Compound & Space group & System & Theory & Remark & Result \\
\hline
YNi3Zn9 & R32 & neutral yttrium vacancy (VY), Y-rich & ML-r2SCAN meta-GGA & - & defect formation energy 3.4 eV \\
melt-quenched amorphous Ge17As9Se74 & - & - & ML-r2SCAN+D3 & a learned potential made the glass & formation energy -0.1 eV/atom \\
Ti9O4N7 & P-3m1 & - & ML-r2SCAN meta-GGA & - & plasma frequency 3.6 eV \\
LiNbO3(11−20)–Ta(110) interface & - & - & ML-r2SCAN+rVV10 with HSE06 band edges & - & electron barrier 0.8 eV \\
Ba2MnUO6 & Fm-3m & - & ML-r2SCAN+U & - & hole mass 2.4 m_e \\
MgCN2 & I-42d & (110) surface & ML-r2SCAN meta-GGA & - & ionization energy 6.0 eV \\
P3NF6 & P-1 & - & ML-r2SCAN meta-GGA & - & bulk modulus 8 GPa \\
GaPON2 & P2_1 & - & ML-r2SCAN0 & - & energy of formation -1.2 eV/atom \\
Fr4InCl5 & C2/m & - & ML-r2SCAN+rVV10 & - & hole mass 6 m_e \\
LiPH2O2 bilayer & - & - & ML-r2SCAN+rVV10 & this method failed a lab check & work of separation 0.15 J/m² \\
MnPd8 & I4/mmm & - & ML-r2SCAN, quasi-harmonic to first order & - & mean linear thermal expansion at 300 K by r2SCAN 12 10⁻⁶/K \\
ordered Sn0.125Ge0.875Te & R3m & sodium dopant on a germanium site (NaGe) & an ML model of the study of a defect (r2SCAN+rVV10, against HSE06's band edges) & further charges may be stable & defect's formation energy in mid-gap, under the growth that favours it -0.4 eV \\